Machine-learning estimates, not calculations

Crystal & Symmetry & System & Functional & Remark & Result \\
\hline
4H-SiC & P63mc & Ni at an interstitial site and Ti substituting for Si side by side & ML-predicted HSE06 & - & binding energy, neutral complex from neutral partners 0.55 eV \\
c-Si & - & Ag_Si-Au_Si pair & ML-predicted HSE06 & - & binding energy of the neutral pair 1.72 eV \\
2H-AlN & - & one Ti atom in place of a host Al atom directly beside substitutional C on the Al site & ML-predicted HSE06 & shallow levels aren't counted & charge transition level (-1/-2) below the conduction band minimum 0.91 eV \\
β-Ga2O3 & - & C on Ga's site next to Cl on O's site & estimated HSE06 & - & complex binding energy, C_Ga(+2) + Cl_O(+1) → C_Ga–Cl_O(+3) 0.05 eV \\
rhombohedral LaAlO3 & R-3c & nearest-neighbour pair of substitutional Zr on the La site and the Mn interstitial & ML-HSE06 & - & pair binding energy (Zr_La(0) + Mn_i(0) → Zr_La–Mn_i(0)) 0.96 eV \\
HfO2 & - & I interstitial with charge -1, polar orthorhombic & surrogate r2SCAN & - & long-range migration barrier 1.12 eV \\
HfZrO4 & Pc & Ag_Zr substitution next to La on the Hf site, an ordered alloy & ML-predicted HSE06 & - & association energy for Ag_Zr(-1) + La_Hf(-1) → Ag_Zr–La_Hf(-2) 0.42 eV \\
crystalline InGaZnO4, with Ga and Zn ordered in rows & - & one Al atom in place of a host Zn atom adjacent to Si substituting for In & estimated HSE06 & - & binding energy (positive if they attract) (between neutral defects) -0.19 eV \\
HfSiO4 & I41/amd & Br-on-O substitution paired with Zn substituting for Si at nearest-neighbour distance & surrogate HSE06 & - & binding energy (attraction positive) for Br_O(+2) + Zn_Si(+1) → Br_O–Zn_Si(+3) 1.73 eV \\
α-Al2O3 & R-3c & Hf_Al substitutional defect immediately neighbouring an extra Cu atom between lattice sites & estimated HSE06 & shallow levels aren't counted & +2/+1 level, VBM-referenced 5.96 eV \\
monoclinic ZrO2 & - & substitutional Sn on the Zr site paired with the H_i defect at nearest-neighbour distance & ML-estimated HSE06 & shallow levels aren't counted & position of the -1/-3 level above the VBM 4.51 eV \\
YF3 & Pnma & Sn atom at an interstitial site, q = +2, orthorhombic & surrogate r2SCAN & - & long-range migration barrier 1.42 eV \\